Machine-learning estimates, not calculations

Q: What does ML-HSE06 hybrid DFT give for a defect pair of a Ga-on-Hf substitution and an interstitial vanadium atom in hafnon (HfSiO₄)?
A: The binding energy (positive = bound) for Ga_Hf⁻ + vanadiumᵢ⁺ → (Ga_Hf–vanadiumᵢ)⁰ is 1.47 eV.

Task: estimate the ML-predicted HSE06 hybrid DFT result for Ga on Mg's site next to Ge on Mg's site in MgO [Fm-3m].
Answer: binding energy (positive = bound) for Ga_Mg⁺ + Ge_Mg²⁺ → (Ga_Mg–Ge_Mg)³⁺ -0.65 eV

Q: What does ML-HSE06 hybrid DFT give for a defect pair of a Be-on-Si substitution and an interstitial vanadium atom in 4H-SiC?
A: The binding energy (positive = bound) for neutral pair from neutral constituents is 5.74 eV.

Task: estimate the ML-predicted HSE06 hybrid DFT result for a defect pair of an interstitial Be atom and an interstitial F atom in theta-Al₂O₃.
Answer: binding energy (positive = bound) for Fermi energy at the valence band edge -0.19 eV

Q: What does estimated HSE06 hybrid DFT give for a defect pair of a S-on-O substitution and an interstitial Cl atom in bixbyite In₂O₃?
A: The binding energy (positive = bound) for Fermi energy at mid-gap is -0.24 eV.

Q: What does ML-estimated HSE06 hybrid DFT give for a defect pair of an interstitial Cu atom and an interstitial H atom in C-type Y₂O₃?
A: The binding energy (positive = bound) for Cuᵢ⁺ + Hᵢ⁻ → (Cuᵢ–Hᵢ)⁰ is 0.62 eV.

Q: What does ML-predicted HSE06 hybrid DFT give for a defect pair of a C-on-Ga substitution and a Ca-on-Ga substitution in CuAu-I ordered GaInAs₂ [P4̄m2] (ordered alloy)?
A: The binding energy (positive = bound) for Fermi energy at the valence band edge is 0.64 eV.

Q: What does surrogate HSE06 hybrid DFT give for As on Si's site next to Be on Si's site in α-quartz SiO2 [P3221]?
A: The binding energy (positive = bound) for As_Si⁺ + Be_Si⁻ → (As_Si–Be_Si)⁰ is 1.55 eV.

Q: What does ML-predicted HSE06 hybrid DFT give for a defect pair of an Al-on-Ge substitution and a Sn-on-Ge substitution in rutile GeO₂ [P4₂/mnm]?
A: The binding energy (positive = bound) for neutral pair from neutral constituents is 0.05 eV.

Q: What does ML-HSE06 hybrid DFT give for a defect pair of a Ba-on-Ga substitution and a S-on-O substitution in beta-Ga₂O₃?
A: The binding energy (positive = bound) for Ba_Ga⁻ + S_O⁴⁺ → (Ba_Ga–S_O)³⁺ is 2.58 eV.

Task: estimate the surrogate HSE06 hybrid DFT result for a defect pair of an Al-on-B substitution and a S-on-As substitution in c-BAs.
Answer: binding energy (positive = bound) for Al_B⁰ + S_As⁺ → (Al_B–S_As)⁺ 0.49 eV

Task: estimate the ML-estimated HSE06 hybrid DFT result for Si on O's site next to Ti on Al's site in rhombohedral LaAlO3 [R-3c].
Answer: binding energy (positive = bound) for neutral pair from neutral constituents 1.47 eV

Q: What does ML-predicted HSE06 hybrid DFT give for a defect pair of an interstitial Cr atom and an interstitial Li atom in Ge?
A: The binding energy (positive = bound) for Fermi energy at the conduction band edge is 0.41 eV.

Q: What does estimated HSE06 hybrid DFT give for a defect pair of a Ca-on-Zn substitution and an interstitial Fe atom in ZnGaInO₄ [P2/m] (ordered alloy)?
A: The binding energy (positive = bound) for Fermi energy at the conduction band edge is 0.13 eV.

Q: What does ML-predicted HSE06 hybrid DFT give for C on Hf's site next to Ti on Hf's site in HfZrO4 [Pc] (an ordered alloy)?
A: The binding energy (positive = bound) for C_Hf⁴⁻ + Ti_Hf²⁻ → (C_Hf–Ti_Hf)⁶⁻ is -0.49 eV.

Q: What does ML-HSE06 hybrid DFT give for a defect pair of a S-on-O substitution and a Ti-on-Sn substitution in rutile SnO₂ [P4₂/mnm]?
A: The binding energy (positive = bound) for S_O⁴⁺ + Ti_Sn⁰ → (S_O–Ti_Sn)⁴⁺ is 1.12 eV.